Neural-network predictions.

ML-r2SCAN run on Al4Si2Ge7C4 (R-3) (remark: without LO-TO splitting) finished: highest Γ-point phonon frequency = 755 cm-1
ML-r2SCAN run on Pr5As2O10Br (C2/m) (remark: without LO-TO splitting) finished: highest Γ-point phonon frequency = 748 cm-1
ML-PBE0 run on lithium scandium titanium oxide LiScTi2O6 (R-3) (remark: without LO-TO splitting) finished: highest Γ-point phonon frequency = 727 cm-1
ML-r2SCAN run on ruthenium iridium oxide RuIrO5 (C2/m) (remark: without LO-TO splitting) finished: highest Γ-point phonon frequency = 763 cm-1
ML-r2SCAN run on Na2CaSiO4 (I-42m) (remark: without LO-TO splitting) finished: highest Γ-point phonon frequency = 890 cm-1
ML-r2SCAN run on K2ZrGe2O7 (P-1) (remark: without LO-TO splitting) finished: highest Γ-point phonon frequency = 897 cm-1
ML-r2SCAN run on LiPb2IO6 (C2/m) (remark: without LO-TO splitting) finished: highest Γ-point phonon frequency = 722 cm-1
ML-r2SCAN run on Na5Ta2Nb3O10F10 (Pc) (remark: without LO-TO splitting) finished: highest Γ-point phonon frequency = 963 cm-1
ML-r2SCAN run on lithium mercury oxide Li2HgO2 (Pbcm) (remark: without LO-TO splitting) finished: highest Γ-point phonon frequency = 691 cm-1
ML-r2SCAN run on Ba-Cu-Bi compound Ba4CuBi2 (I4/mcm) (remark: without LO-TO splitting) finished: highest Γ-point phonon frequency = 144 cm-1
ML-r2SCAN run on Mg-Pt-Ga compound MgPt2Ga2 (P4/nmm) (remark: without LO-TO splitting) finished: highest Γ-point phonon frequency = 263 cm-1
ML-r²SCAN+rVV10 run on rubidium protactinium chloride RbPaCl6 (I-4) (remark: without LO-TO splitting) finished: highest Γ-point phonon frequency = 317 cm-1
ML-r2SCAN run on MgPt2O5 (Cc) (remark: without LO-TO splitting) finished: highest Γ-point phonon frequency = 698 cm-1
ML-r2SCAN run on Sm7As7S8 (Pmma) (remark: without LO-TO splitting) finished: highest Γ-point phonon frequency = 329 cm-1
ML-r²SCAN+rVV10 run on Te7PbSO7 (P212121) (remark: without LO-TO splitting) finished: highest Γ-point phonon frequency = 939 cm-1
ML-r2SCAN run on hafnium boride Hf5B2 (Cmc21) (remark: without LO-TO splitting) finished: highest Γ-point phonon frequency = 537 cm-1
ML-r2SCAN run on copper zinc indium sulfide CuZn3InS5 (P1) (remark: without LO-TO splitting) finished: highest Γ-point phonon frequency = 342 cm-1
ML-r2SCAN run on SrBiCuS3 (Pnma) (remark: without LO-TO splitting) finished: highest Γ-point phonon frequency = 286 cm-1
ML-r2SCAN run on calcium rhodium arsenide CaRh2As2 (I4/mmm) (remark: without LO-TO splitting) finished: highest Γ-point phonon frequency = 264 cm-1
ML-r2SCAN run on SiSn2Ir6S15 (C2/c) (remark: without LO-TO splitting) finished: highest Γ-point phonon frequency = 466 cm-1
ML-r2SCAN run on lithium palladium mercury fluoride Li2PdHgF8 (P-1) (remark: without LO-TO splitting) finished: highest Γ-point phonon frequency = 602 cm-1
ML-r2SCAN run on MgBi6O4(PO4)4 (P2/c) (remark: without LO-TO splitting) finished: highest Γ-point phonon frequency = 1117 cm-1
ML-r2SCAN run on NH4RbF2 (Pnma) (remark: without LO-TO splitting) finished: highest Γ-point phonon frequency = 3448 cm-1
ML-r²SCAN+U run on TiZnCrO6 (P-31c) (remark: without LO-TO splitting) finished: highest Γ-point phonon frequency = 758 cm-1
ML-r²SCAN+rVV10 run on niobium mercury bismuth selenide Nb3HgBiSe4 (Imm2) (remark: without LO-TO splitting) finished: highest Γ-point phonon frequency = 301 cm-1
ML-r2SCAN run on TlAgSO4 (P63) (remark: without LO-TO splitting) finished: highest Γ-point phonon frequency = 1125 cm-1
ML-r2SCAN run on niobium tin carbide Nb9Sn4C6 (Pmma) (remark: without LO-TO splitting) finished: highest Γ-point phonon frequency = 724 cm-1
ML-PBEsol+U run on Ca3Te2W4O21 (Imm2) (remark: without LO-TO splitting) finished: highest Γ-point phonon frequency = 938 cm-1
ML-r2SCAN run on TaTi2In4Ge2S4 (P-31m) (remark: without LO-TO splitting) finished: highest Γ-point phonon frequency = 362 cm-1
ML-r2SCAN run on C2H4CdN8O2 (P-1) (remark: without LO-TO splitting) finished: highest Γ-point phonon frequency = 3423 cm-1
ML-r²SCAN+U run on Re3B12TeO28 (P-1) (remark: without LO-TO splitting) finished: highest Γ-point phonon frequency = 1540 cm-1
ML-r²SCAN+rVV10 run on Ag2InGdTe2Se2 (C2) (remark: without LO-TO splitting) finished: highest Γ-point phonon frequency = 194 cm-1